the Si(111)–ScIr2 interface, with segregated Ca was studied in ML-r2SCAN meta-GGA, where its areal energy density of the interface equals -0.65 J m-2.

Within ML-r2SCAN+U, monoclinic MoGaO4 [C2/m] (at 300 K) is found to have a phonon thermal conductivity of the isotopically pure crystal of 14.2 W m-1 K-1.

LaCu2 on InGaP2(001) was studied in ML-r2SCAN with HSE06 band edges (remark: this method failed a lab check), where its electron barrier height equals 0.49 eV.

Ba2AgReO6 [Fm-3m] was studied in ML-r2SCAN+rVV10, where its bulk modulus B0 equals 116 GPa.

La0.5Y0.5Al0.5Sc0.5O3/BiGaO3, (001) orientation, at the in-plane lattice constant of BiAl0.25Sc0.75O3 was studied in an ML model of a dielectric-dependent hybrid with spin–orbit coupling (remark: this method failed a lab check), where its valence-band edge of La0.5Y0.5Al0.5Sc0.5O3 above that of BiGaO3 equals -1.10 eV.

cubic InCuNiIr [F-43m] was studied in ML-r2SCAN meta-GGA, where its elastic shear modulus equals 53 GPa.

Within ML-r2SCAN+rVV10 with HSE06 band edges, P63/mmc CuAlO2(10-10) grown on P63mc CdSe(10-10) is found to have a valence-band edge of CuAlO2 above that of CdSe of -0.29 eV.

Within ML-HSE06 hybrid DFT, rhombohedral LuRbO2 [R-3m] is found to have a formation enthalpy of -2.76 eV per atom.

orthorhombic HgMg2Li3 [Amm2] was studied in ML-r2SCAN meta-GGA, where its ρ(300 K) equals 11.1 μΩ-cm.

orthorhombic ZnSbSe [Pnma] was studied in ML-r2SCAN+rVV10, where its electron effective mass equals 0.252 m₀.

P63mc BeO(10-10) grown on Fm-3m MgSe(100) was studied in ML-r2SCAN+rVV10 with HSE06 band edges, where its valence-band edge of BeO above that of MgSe equals -3.51 eV.

monoclinic K3TbP2O8 [P21/m] (at 300 K) was studied in ML-r2SCAN meta-GGA, where its phonon thermal conductivity of the isotopically pure crystal equals 1.33 W m-1 K-1.

F-43m SiC(100) grown on Fm-3m K2Pt(110), coincidence cell 2 was studied in ML-r2SCAN+rVV10 with HSE06 band edges, where its valence-band edge of SiC above that of K2Pt equals -0.01 eV.

Within ML-r2SCAN+rVV10 with HSE06 band edges, C2/c ZrMo2O8(001) grown on Pbcm PbO(100) is found to have a valence-band edge of ZrMo2O8 above that of PbO of -3.16 eV.

The Vac(Bi) defect in tetragonal Mg2Ge3Bi12Se22S [I-4] (in the growth that favours it most) was studied in ML-r2SCAN+rVV10 with HSE06 band edges (remark: further charges may be stable), where its formation energy with the Fermi level at midgap equals 0.45 eV.

Within ML-r2SCAN, quasi-harmonic to first order, hexagonal AlCuMg2 [P63/mmc] is found to have a mean linear thermal expansion coefficient at 300 K from r2SCAN of 16.9 10⁻⁶/K.

tetragonal InZn4Sm5 [P4/mmm] was studied in ML-r2SCAN meta-GGA, where its bulk modulus B0 equals 59 GPa.

Within ML-r2SCAN+U and HSE06, cubic Mn2Lu2O7 [Fd-3m] is found to have a total (electronic + ionic) dielectric constant of 20.5.

Ga6Ge25S34Si9Te26 glass was studied in ML-HSE06 hybrid DFT (remark: a learned potential made the glass), where its predicted band gap excluding tail states equals 1.87 eV.

Within ML-r2SCAN with HSE06 band edges, the Zn(Cd) defect in triclinic SnCdCu2Se3Te [P1] (in the growth that favours it most) (remark: further charges may be stable) is found to have a formation energy with the Fermi level at midgap of 0.07 eV.

Within ML-HSE06 hybrid DFT, the monoclinic Bi25VSe20O20 (110) surface [C2] (from the bulk band edges) is found to have an ionization potential (IP) of 5.46 eV.

CdTe/MgSe0.25Te0.75, (001) orientation, at the in-plane lattice constant of GaSb was studied in ML-HSE06 with spin–orbit coupling (remark: this method failed a lab check), where its conduction-band edge of MgSe0.25Te0.75 above that of CdTe equals 0.76 eV.

the Li(110)/Al2O3(0001) (corundum structure) interface was studied in ML-r2SCAN+rVV10 with HSE06 band edges, where its electron barrier height equals 2.67 eV.

Within ML-r2SCAN+rVV10, an isolated Mg solute atom in rhombohedral Bi [R-3m] is found to have an enthalpy of solution from the pure element of 0.38 eV.

Within ML-DD-RSH-CAM, Ni on Mg's site in NiMgSi2O6 [C2/c] (remark: further charges may be stable) is found to have a (0/+) donor level above the valence band of 2.16 eV.

Within ML-HSE06 with spin–orbit coupling, In0.375Al0.4375Ga0.1875As0.3125Sb0.6875/In0.3125Ga0.6875Sb, (001) orientation, at the in-plane lattice constant of InP (remark: this method failed a lab check) is found to have a valence-band edge of In0.375Al0.4375Ga0.1875As0.3125Sb0.6875 above that of In0.3125Ga0.6875Sb of -0.45 eV.

BaMgGa2 [I41/amd] was studied in ML-r2SCAN meta-GGA (remark: without LO-TO splitting), where its highest Γ-point phonon frequency equals 243 1/cm.

NH4Ac4F13 [P21] was studied in ML-HSE06 hybrid DFT, where its predicted band gap Eg equals 8.25 eV.

Within ML-r2SCAN meta-GGA, the Ga_Pt–Pt_Ga double antisite in tetragonal Ga4PtIr3 [P4/mmm] (charge: 0) is found to have an antisite pair formation energy (nearby sites) of 0.99 eV.

Within ML-r2SCAN+rVV10, triclinic Ge8H26Br6O4S4Te [P-1] is found to have a hole effective mass of 2.88 m₀.

Within ML-HSEsol, monoclinic Rh2Zn2Se5 [Cc] is found to have a predicted band gap Eg of 0.95 eV.

the CuZn(110)/NaTaO3(120) (orthorhombic perovskite structure) interface was studied in ML-r2SCAN+rVV10 with HSE06 band edges, where its electron barrier height equals 0.13 eV.